Surrogate-model predictions for possibly hypothetical materials (not first-principles results).

| compound | space group | theory | elastic stiffness C44 [GPa] |
|---|---|---|---|
| HgWO<sub>4</sub> (mercury tungsten oxide) | C2/c | ML-r2SCAN meta-GGA | 30.8 |
| LaTiC (lanthanum titanium carbide) | C2/m | ML-r2SCAN meta-GGA | 21.8 |
| GaCu4Sn4Ge2 | I-42m | ML-r2SCAN meta-GGA | 27.3 |
| Hf4CoPt | I422 | ML-r2SCAN meta-GGA | 32.8 |